Estimates from a network trained on simulations

Within ML-DFT-r2SCAN, CuMgY4 in F-43m is found to have a plasma frequency of 1.37 eV.
RhPdGaP in P4mm was studied in ML-DFT-r2SCAN, where its plasma frequency equals 4.99 eV.
Within ML-DFT-r2SCAN, AuCo2InThY2 in P-1 is found to have a plasma frequency of 2.28 eV.
Within ML-DFT-r2SCAN, SnGaMgY in Pmmm is found to have a plasma frequency of 6.07 eV.
Within ML-DFT-r2SCAN, Y3FeGe2BiAs in R3m is found to have a plasma frequency of 1.66 eV.
Within ML-r2SCAN+U, Sr2FeRhO6 in Fm-3m is found to have a plasma frequency of 2.43 eV.
Within ML-r2SCAN+rVV10, AgCuBa2 in R3m is found to have a plasma frequency of 2.86 eV.
Al4Pt3IrY2 in P-43m was studied in ML-DFT-r2SCAN, where its plasma frequency equals 4.26 eV.
InMgCs2Br6 in Fm-3m was studied in ML-r2SCAN+rVV10, where its plasma frequency equals 1.84 eV.
Within ML-DFT-r2SCAN, Ir2TiCaC in R-3 is found to have a plasma frequency of 3.25 eV.
Within ML-DFT-r2SCAN, La3PdGe2 in Pnma is found to have a plasma frequency of 1.13 eV.
Within ML-DFT-r2SCAN, Ca2Ag5Zn4 in Fmmm is found to have a plasma frequency of 5.05 eV.
ZnTc3W3Hf3 in P4mm was studied in ML-DFT-r2SCAN, where its plasma frequency equals 3.84 eV.
In4Pt3PdBa2 in P-4m2 was studied in ML-DFT-r2SCAN, where its plasma frequency equals 4.10 eV.
Y2Cr3Ga in R-3m was studied in ML-DFT-r2SCAN, where its plasma frequency equals 2.35 eV.
Pd2NaTe3 in R-3m was studied in ML-DFT-r2SCAN, where its plasma frequency equals 2.09 eV.
Within ML-r2SCAN+rVV10, Sc5UCrSbSe9 in R-3m is found to have a plasma frequency of 1.21 eV.
Within ML-DFT-r2SCAN, Sc3PrC2Se2 in P3m1 is found to have a plasma frequency of 1.17 eV.
Within ML-DFT-r2SCAN, Al3Pd2Sr2 in C2/m is found to have a plasma frequency of 3.99 eV.
LiTi6N7 in P-6 was studied in ML-DFT-r2SCAN, where its plasma frequency equals 3.31 eV.
Cu2Zr4Sr3Ge3P3 in I4mm was studied in ML-DFT-r2SCAN, where its plasma frequency equals 2.53 eV.
Within ML-DFT-r2SCAN, AlNiMgLa in I-42m is found to have a plasma frequency of 2.69 eV.
Within ML-DFT-r2SCAN, ZnW5B2 in R3m is found to have a plasma frequency of 3.75 eV.
Within ML-DFT-r2SCAN, LaSc6Zr2 in P-6m2 is found to have a plasma frequency of 2.28 eV.